Approximate values from a learned model (not simulated directly):

crystal; space group; theory; shear modulus G [GPa]
Hg7Cd16IrSe16Te8; Fmm2; ML-r²SCAN+rVV10; 12.9
Ba7Hf7MgZrAu16O32; C2; ML-r²SCAN+rVV10; 33.5